At the ML-r²SCAN+rVV10 with HSE06 band edges level, a CuZn(110)/α-cristobalite-structured SiO2(101) stack shows an n-type Schottky barrier of 3.99 eV. At the ML-r²SCAN+rVV10 level, Ba6AsN2F3 (space group C2/m, #12) shows a K_0 of 44.8 GPa.